Predictions of a model fitted to DFT for materials that may not exist:

formula  symmetry  system  functional  remark  result
Ca6GeO8  Fm-3m  interstitial O  ML-r2SCAN with HSE06 band edges  further charges may be stable  E(0/1-) - E_VBM 3.2 eV
Ba3P2O8(0001) [R-3m]/Pb2OClF(010) [Cmme] junction  -  -  ML-r2SCAN+rVV10 with HSE06 band edges  -  valence band discontinuity ΔE_v (positive if higher in the film) 1.6 eV
CeAsS3  Pna21, #33  -  ML-r2SCAN  -  bulk elastic modulus 43 GPa
Pt(111) bonded to VC(001)  -  -  ML-r2SCAN+rVV10  this method failed a lab check  ideal work of separation (W_sep) 3.0 J m⁻²
amorphous Hf55Ti31Y9W5 oxide  -  -  ML-r2SCAN with HSE06's shift  a learned potential made the glass; this method failed a lab check  estimated Tauc gap 4.2 eV
face-centered cubic ruthenium  -  dilute Ti solute  ML-r2SCAN  -  impurity solution energy relative to its pure element -1.5 eV
Eu(BrO3)2  C2/c, #15  -  ML-HSE06  -  estimated E_g 0.2 eV
Ba2MgUO6  Fm-3m, #225  Mg and U on each other's sites, charge: 0  ML-r2SCAN  -  energy cost of swapping two nearby atoms 3.9 eV
Ir(111) bonded to Y2Si2O7(111)  -  -  ML-r2SCAN+rVV10 with HSE06 band edges  -  n-type Schottky barrier 3.0 eV
LiNb2V5CrP4O23  R3, #146  -  ML-r2SCAN+U  -  estimated E_g 0.8 eV
CaZnS2  Pbcn, #60  Zn antisite on the Ca site, in the growth environment that most promotes this defect  ML-r2SCAN+rVV10 with HSE06 band edges  further charges may be stable  energy of defect formation with the Fermi level at the gap centre 0.7 eV
V2AlC(0001) [P63/mmc]/SrS(100) [Fm-3m] junction  -  -  ML-r2SCAN+rVV10  this method failed a lab check  separation work 1.3 J m⁻²
CeRuAsN  P4/mmm  -  ML-HSE06  -  estimated E_g 0.0 eV
Sr6Mg2ZnP6  P2/m  at 300 K  ML-r2SCAN+rVV10  -  κ_lat without phonon-isotope scattering 2.3 W/m-K
largely disordered La3Ru on amorphous HfO2  -  -  ML-r2SCAN  a learned potential made the glass  work of separation W_sep without relaxation 3.5 J m⁻²
non-crystalline N40C36Sn24 (density 3.314 g/cm³)  -  -  ML-r2SCAN+rVV10  a learned potential made the glass  energy of formation 0.1 eV per atom
Cu4Mn3Fe3Sb2O16  P1, #1  -  ML-r2SCAN+U  without LO-TO splitting  highest optical phonon frequency at Γ 686 1/cm
ZrRu deposited on c-BN(110)  -  -  ML-r2SCAN  -  interface energy 3.1 J m⁻²
non-crystalline Y0.56Al0.44O0.913N0.391  -  -  ML-r2SCAN+rVV10  a learned potential made the glass  mass density (ρ) 4.4 g/cm3
TaNbSi  P-62m  -  ML-r2SCAN, quasi-harmonic to first order  -  mean linear thermal expansion coefficient at room temperature from r2SCAN 6 10⁻⁶/K
Pt2Si deposited on β-Ga2O3(100)  -  -  ML-r2SCAN with HSE06 band edges  this method failed a lab check  n-type Schottky barrier 0.6 eV
Cr(S2)(Bi2S6)  Cmce, #64  at a temperature of 300 K  ML-r2SCAN+rVV10  -  κ_lat without phonon-isotope scattering 1.1 W/m-K
bismuth  C2/m, #12  dilute Sc solute  ML-r2SCAN+rVV10  -  impurity solution energy relative to its pure element -0.6 eV
interface of InxGa1−xP (x = 0.8125) with Al0.625Ga0.375As0.375Sb0.625, strained to MgSe (110)  -  -  ML-HSE06 + SOC  this method failed a lab check  conduction band discontinuity ΔE_c (positive if higher in the second layer) 0.7 eV
NbFeOsAl  F-43m  -  ML-r2SCAN  -  high-frequency dielectric constant ε_∞ 30
Ni(111) bonded to BaWO4(101)  -  -  ML-r2SCAN+rVV10 with HSE06 band edges  -  n-type Schottky barrier 2.5 eV
La2Nb3Cu2Se8  C2/m, #12  Cu-site vacancy  ML-r2SCAN with HSE06 band edges  further charges may be stable  E(1+/0) - E_VBM 0.1 eV
Rb3LiH2BrCl9  C2/c, #15  -  ML-r2SCAN  -  CBM effective mass 2.5 m_0
Fe2B(101) [I4/mcm]/LiBr(100) [Fm-3m] junction  -  -  ML-r2SCAN+rVV10  this method failed a lab check  separation work 0.6 J m⁻²
RuMg2O4  C2/c, #15  at a temperature of 300 K  ML-r2SCAN+U  -  κ_lat without phonon-isotope scattering 14 W/m-K
Ca2InGa2TiSi2O12F  P21/m, #11  -  ML-r2SCAN, averaged at 300 K, over all directions  -  average effective mass of holes 6 m_0
monolayer BiOBr on HfN(100)  -  -  ML-r2SCAN+rVV10 with HSE06 band edges  this method failed a lab check  n-type Schottky barrier -0.9 eV